Estimates for ideal, clean interfaces

crystal & method & remark & work of separation per unit area [J m-2] \\
\hline
R-3c Al2O3(01-12) on Cmcm TlI(010) & ML-r2SCAN+rVV10 & - & 0.53 \\
orthorhombic nickel monosilicide (011)/rhombohedral yttrium oxyfluoride (0001) junction & ML-r2SCAN+rVV10 & this method failed a lab check: work of separation & 0.57 \\
P21/m Ir4Si5(001) on P-3m1 SiTe2(01-11) & ML-r2SCAN+rVV10 & - & 1.62 \\
hexagonal tungsten diboride (0001)/orthorhombic vanadium monoboride (010) junction & ML-r2SCAN+rVV10 & - & 6.58 \\
orthorhombic barium metaplumbate (121)/cubic cobalt chromite (100) junction & ML-r2SCAN+rVV10 & - & 2.11 \\
tin selenide (111) [Cmcm]/rhombohedral RbHoO₂(0001) junction & ML-r2SCAN+rVV10 & - & 0.29 \\
hexagonal niobium nitride (101̄1)/monoclinic Ni₃Sn₄(201̄) junction & ML-r2SCAN+rVV10 & - & 2.92 \\
pyrite-type palladium diantimonide (100)/β-Mo₂N(001) junction & ML-r2SCAN+rVV10 & - & 1.9 \\
hexagonal vanadium diboride (101̄1)/hexagonal Ru₂B₃(101̄2) junction & ML-r2SCAN+rVV10 & - & 3.6 \\
I4/mcm Ta2Ni(110) on P63/mmc BN(0001) & ML-r2SCAN+rVV10 & this method failed a lab check: work of separation & 1.22 \\
cubic hafnium nitride (100)/tetragonal VNi₃(001) junction & ML-r2SCAN+rVV10 & - & 3.43 \\
tetragonal HgCdTe₂(100) [zincblende (110)]/cubic zinc selenide (110) junction & ML-r2SCAN+rVV10 & - & 0.23 \\
orthorhombic zirconium digermanide (010)/cubic lanthanum hafnate (110) junction & ML-r2SCAN+rVV10 & this method failed a lab check: work of separation & 1.37 \\
cubic titanium nitride (100)/orthorhombic potassium aurate (001) junction & ML-r2SCAN+rVV10 & this method failed a lab check: work of separation & 0.22 \\
B2 TiTc(100)/cubic cesium lead bromide (110) junction & ML-r2SCAN+rVV10 & this method failed a lab check: work of separation & 1.17 \\
body-centered tetragonal indium(110)/cubic Laves phase ZrW₂(100) junction & ML-r2SCAN+rVV10 & - & 3.37 \\
Fm-3m Ag(100) on Pnma BaH2(100) & ML-r2SCAN+rVV10 & this method failed a lab check: work of separation & 1.11 \\
P-6m2 ZrTe(11-20) on Cmcm TiSi2(021) & ML-r2SCAN+rVV10 & - & 1.63 \\
hexagonal boron nitride (0001)/spinel silver molybdate (111) junction & ML-r2SCAN+rVV10 & - & 0.38 \\
P6/mmm LaZn5(10-10) on Fm-3m NaBr(100) & ML-r2SCAN+rVV10 & this method failed a lab check: work of separation & 0.61 \\
cubic LaPb₃(100)/antifluorite sodium telluride (110) junction & ML-r2SCAN+rVV10 & this method failed a lab check: work of separation & 0.71 \\
trigonal silicon ditelluride (101̄0)/cubic lead telluride (100) junction & ML-r2SCAN+rVV10 & this method failed a lab check: work of separation & 0.25 \\
tetragonal niobium tetratelluride (100)/cubic PtSn₂(110) junction & ML-r2SCAN+rVV10 & - & 0.62 \\
fluorite-type PtIn₂(111)/hexagonal niobium diboride (0001) junction & ML-r2SCAN+rVV10 & - & 2.99 \\